{"formula": "non-crystalline P₄₈Te₁₃In₃₉", "xc": "ML-r²SCAN+rVV10", "remark": "a learned potential made the glass", "energy of formation ΔE_f [eV per atom]": -0.27}
{"formula": "non-crystalline 53.1SiO₂–33.9HfO₂–9La₂O₃–4Nb₂O₅ (mol%)", "xc": "ML-r²SCAN+rVV10", "remark": "a learned potential made the glass", "energy of formation ΔE_f [eV per atom]": -3.30}